Surrogate-model predictions

Crystal; Symmetry; Case; Functional; Result
Hf0.5Zr0.5O2 in hafnia's polar orthorhombic form, with Hf and Zr in alternate (001) planes; -; nearest-neighbor pair of a Cu interstitial and Cd replacing a Zr atom; surrogate HSE06; binding energy associated with Cd_Zr(-2) + Cu_i(+1) → Cd_Zr–Cu_i(-1) 0.79 eV
3C-SiC; F-43m; I_C-V_Si pair; estimated HSE06; neutral complex dissociation energy 6.23 eV